Values estimated by a neural network for possibly hypothetical materials:

## Zn3Bi2O6 in C2/m
ML-r2SCAN results
hole density of states mass: 3.23 m_e

## ordered KSr$_{0.5}$Ca$_{0.5}$F$_3$ in P2$_1$/c, monoclinic
ML-r2SCAN results
hole density of states mass: 24.9 m_e

## Na$_2$Ge$_5$Se$_5$S$_2$ in Immm, orthorhombic
ML-r2SCAN results
hole density of states mass: 1.75 m_e

## Lu$_2$Sr$_2$SiH$_2$O$_6$ in Cmcm, orthorhombic
ML-r2SCAN results
hole density of states mass: 3.81 m_e

## SrGe2VO7 in C2
ML-r2SCAN+U results
hole density of states mass: 10.0 m_e

## Li3LaF6 in P21/m
ML-r2SCAN+U results
hole density of states mass: 7.8 m_e

## Cd$_5$Li$_2$O$_{10}$ in P$\bar{1}$, triclinic
ML-r2SCAN+U results
hole density of states mass: 5.5 m_e

## Sr6AmO8 in Fm-3m
ML-r2SCAN results
hole density of states mass: 5.1 m_e

## C$_5$H$_4$FAsO in Pna2$_1$, orthorhombic
ML-r2SCAN+rVV10 results
hole density of states mass: 6.1 m_e

## VTiMgO$_4$ in P4$_1$22, tetragonal
ML-r2SCAN+U results
hole density of states mass: 14.4 m_e

## CaSrSbI in R-3m
ML-r2SCAN+rVV10 results
hole density of states mass: 3.85 m_e

## PH$_{13}$C$_{19}$O in P1, triclinic
ML-r2SCAN+rVV10 results
hole density of states mass: 8.8 m_e

## CoAsS in P2$_1$3, cubic
ML-r2SCAN results
hole density of states mass: 2.33 m_e

## CsCuZnF6 in P312
ML-r2SCAN results
hole density of states mass: 23.4 m_e

## Se$_{14}$H$_{11}$ClS in P2$_1$, monoclinic
ML-r2SCAN+rVV10 results
hole density of states mass: 4.6 m_e

## MoHfSr$_2$O$_6$ in P2$_1$/c, monoclinic
ML-r2SCAN+U results
hole density of states mass: 7.4 m_e

## BaGeV$_2$O$_8$ in C2/c, monoclinic
ML-r2SCAN results
hole density of states mass: 6.0 m_e

## TiWO$_{10}$P$_2$ in P2$_1$, monoclinic
ML-r2SCAN results
hole density of states mass: 7.4 m_e

## MoZn$_7$CN$_8$ in P$\bar{1}$, triclinic
ML-r2SCAN results
hole density of states mass: 2.47 m_e

## PbBr$_4$ in P2$_1$/c, monoclinic
ML-r2SCAN+rVV10 results
hole density of states mass: 6.2 m_e

## BaCa3Sn4O12 in Imma
ML-r2SCAN results
hole density of states mass: 4.8 m_e

## RuSn$_3$AlCa$_2$O$_9$ in P$\bar{1}$, triclinic
ML-r2SCAN results
hole density of states mass: 3.81 m_e

## Hg$_2$MnMgSrF$_{10}$ in P1, triclinic
ML-r2SCAN results
hole density of states mass: 11.4 m_e

## orthorhombic Rb₂LiP in Cmcm
ML-r2SCAN+rVV10 results
hole density of states mass: 5.7 m_e